{"compound": "Ba2PuZrN4", "space_group": "P4mm", "method": "ML-HSE06", "predicted energy gap [eV]": 1.36}